| crystal | space group | functional | colour parameter L* |
|---|---|---|---|
| Sr2Tl3Bi3 | Pmmm | ML-r2SCAN+rVV10 | 89 |